Neural-network predictions

Q: What does an ML model of a dielectric-dependent hybrid + SOC give for Ba0.5Sr0.5Zr0.25Hf0.75O3/BiScO3 on CaHf0.25Ti0.75O3(001) (remark: this method failed a lab check)?
A: The electron barrier from the first layer into the second is -0.80 eV.

Task: estimate the ML model of a dielectric-dependent hybrid + SOC result for a K0.5Ag0.5NbO3/LaAlO3 heterostructure on Ba0.5Pb0.5ZrO3(001) (remark: this method failed a lab check).
Answer: electron barrier from the first layer into the second 1.93 eV

Q: What does an ML model of a dielectric-dependent hybrid + SOC give for β-Al0.25Ga1.75O3/β-Al0.25In0.5Ga1.25O3 on β-Al1.5In0.25Ga0.25O3(010) (remark: this method failed a lab check)?
A: The electron barrier from the first layer into the second is -0.62 eV.

Task: estimate the ML model of a dielectric-dependent hybrid + SOC result for a K0.5Ag0.5TaO3/BaTiO3 heterostructure on NdGaO3(001) (remark: this method failed a lab check).
Answer: electron barrier from the first layer into the second -0.23 eV